* MgCa2O4 (I41/a, #88): ML-r2SCAN shifted to the HSE06 gap birefringence value (Δn) at λ = 589 nm 0.10
* BiNa2IO6 (P21/c, #14): ML-r2SCAN shifted to the HSE06 gap+SOC birefringence value (Δn) at λ = 589 nm 0.03
* ZnCd2Te3 (Cc, #9): ML-r2SCAN+rVV10 shifted to the HSE06 gap birefringence value (Δn) at λ = 589 nm 0.016
* NaGaO2 (sodium gallate) (R-3m, #166): ML-r2SCAN+U shifted to the HSE06 gap birefringence value (Δn) at λ = 589 nm 0.07
* La3Ba3KSi6O20 (Ama2, #40): ML-r2SCAN shifted to the HSE06 gap birefringence value (Δn) at λ = 589 nm 0.012
* Ta2NbP3O15 (P-4m2): ML-r2SCAN shifted to the HSE06 gap birefringence value (Δn) at λ = 589 nm 0.024
* NiCaTeH6 (P312, #149): ML-r2SCAN+U shifted to the HSE06 gap birefringence value (Δn) at λ = 589 nm 0.5
* La3PuO8 (Cmcm): ML-r2SCAN shifted to the HSE06 gap birefringence value (Δn) at λ = 589 nm 0.05
* C10H22As4S2 (P21/c): ML-r2SCAN+rVV10 shifted to the HSE06 gap birefringence value (Δn) at λ = 589 nm 0.22
* CdHgS2 (I-42d, #122): ML-r2SCAN+rVV10 shifted to the HSE06 gap birefringence value (Δn) at λ = 589 nm 0.03
* CaTiO3 (P63/mmc): ML-r2SCAN shifted to the HSE06 gap birefringence value (Δn) at λ = 589 nm 0.05
* NbTaMgO6 (P21212, #18): ML-r2SCAN shifted to the HSE06 gap birefringence value (Δn) at λ = 589 nm 0.11
* MoTa2O8 (Cmcm, #63): ML-r2SCAN shifted to the HSE06 gap birefringence value (Δn) at λ = 589 nm 0.14
* Ag2ZnPdF6 (P21/c): ML-r2SCAN shifted to the HSE06 gap birefringence value (Δn) at λ = 589 nm 0.07
* CsRbHgBi2Br10 (Pm): ML-r2SCAN+rVV10 shifted to the HSE06 gap birefringence value (Δn) at λ = 589 nm 0.05
* Sr8ZnN6 (P63/mcm): ML-r2SCAN shifted to the HSE06 gap birefringence value (Δn) at λ = 589 nm 0.3
* Mo2Sn3Rb3F16 (C2/m, #12): ML-r2SCAN+U shifted to the HSE06 gap birefringence value (Δn) at λ = 589 nm 0.06
* KTlTeO4 (I4mm): ML-r2SCAN shifted to the HSE06 gap birefringence value (Δn) at λ = 589 nm 0.07
* HgZn3S4 (P3m1, #156): ML-r2SCAN shifted to the HSE06 gap birefringence value (Δn) at λ = 589 nm 0.08
* Cr4Bi3AcO12 (Pm, #6): ML-r2SCAN+U shifted to the HSE06 gap birefringence value (Δn) at λ = 589 nm 0.03
* high-temperature clinopyroxene CrLiSi2O6: ML-r2SCAN+U shifted to the HSE06 gap birefringence value (Δn) at λ = 589 nm 0.022
* C18H18Pb2O6 (C2/c, #15): ML-r2SCAN+rVV10 shifted to the HSE06 gap birefringence value (Δn) at λ = 589 nm 0.19
* AcMn3(BO3)4 (R3): ML-r2SCAN+U shifted to the HSE06 gap birefringence value (Δn) at λ = 589 nm 0.14
* HfSi2Pb18O24 (P63mc, #186): ML-r2SCAN shifted to the HSE06 gap birefringence value (Δn) at λ = 589 nm 0.024